README: all listed values are machine-learned estimates of what the stated method would give and should not be cited as calculations or measurements. Some random noise has been added.

In the ML-estimated r²SCAN+rVV10 description of the Sn (100)/MoB2 (10-14) boundary decorated with 8.6 B atoms per square nanometre (remark: this method has passed no lab check, and failed one on pairs that react), the film-substrate work of separation (including relaxation, with the impurity remaining on the surface where it is more stable) is 2.0 J/m2.
Modelling an overlayer of Nb (110) on Zr-terminated CaZrO3 (010) with P at 0.44 monolayer coverage at the buried interface (remark: this method failed a lab check: a work of adhesion's change between two substrates) with ML-estimated r²SCAN+rVV10, one finds that the relaxed work of separation is 0.79 J/m2.
The ML-estimated r2SCAN meta-GGA prediction for the relaxed separation energy per unit area of W (110) on ZrN (001) with 9.5 F atoms per square nanometre trapped beneath the film (remark: not checked against measurements) is about 0.8 J/m2.
For the Ru (0001)/CaF2 (111) boundary decorated with B impurities at 7.9e14 cm⁻² (remark: not checked against measurements), ML-estimated r2SCAN meta-GGA gives the film-substrate work of separation (including relaxation, with the impurity remaining on the surface where it is more stable) as about 0.4 J/m2.
For Ag (111) on rock salt-type TaN (001) with O at an areal density of 10.4 nm^-2 trapped beneath the film (remark: this method has passed no lab check, and failed one on pairs that react), the relaxed work of separation (cost per unit area of detaching the film, with the impurity on the more favourable face) at the ML-estimated r²SCAN+rVV10 level of theory is 1.3 J/m2.
In ML-estimated r2SCAN meta-GGA, the relaxed work of adhesion associated with a layer of Rh (111) on a substrate of SrHfO3 (001) with 10.6 atoms of B per square nanometre sandwiched between them (remark: not checked against measurements) is 2.25 J/m2.
The predicted relaxed separation work for Sn (100) on Ni2Si (210) with 1.2e15 B atoms per square centimetre where the two meet (remark: this method has passed no lab check, and failed one on pairs that react), using ML-estimated r²SCAN+rVV10, is 1.2 J/m2.
We consider the Tl (0001)/polar orthorhombic hafnia-type HfO2 (210) interface after the addition of 5.3e14 O atoms per square centimetre (remark: not checked against measurements), for which the ML-estimated r2SCAN meta-GGA relaxed work of separation (cost per unit area of detaching the film, with the impurity on the more favourable face) is 0.98 J/m2.
Next is the interface between Sb (0001) and Sr2TiO4 (001) containing S at a coverage of 1.71 ML (remark: this method failed a lab check: a work of adhesion's change between two substrates), where ML-estimated r²SCAN+rVV10 puts the relaxed work of separation (impurity left on the energetically preferred surface) at 0.4 J/m2.
Applied to an interface holding Ti impurities at 5.6e14 cm⁻² between Os (0001) and Pd2Si (11-21) (remark: this method has passed no lab check, and failed one on pairs that react), ML-estimated r²SCAN+rVV10 gives the relaxed separation energy per unit area as about 3.9 J/m2.
The ML-estimated r²SCAN+rVV10 functional places the film-substrate work of separation (including relaxation, with the impurity remaining on the surface where it is more stable) for a film of Mg (0001) on Sc2O3 (110) with a sheet density of 5.1e14 C atoms per cm² at the interface (remark: this method failed a lab check: a work of adhesion's change between two substrates) at about 0.7 J/m2.
ML-estimated r2SCAN meta-GGA relaxed film-substrate work of separation for CuAu (101) on 4H-type SiC (10-10) with S at an areal density of 11.3 nm^-2 where the two meet (remark: not checked against measurements): 0.6 J/m2.
At the ML-estimated r2SCAN meta-GGA level, the film-substrate work of separation (including relaxation, with the impurity remaining on the surface where it is more stable) for Sn (100) deposited over S at 6.1 atoms per nm² on rock salt-type TaN (110) (remark: not checked against measurements) is 0.4 J/m2.
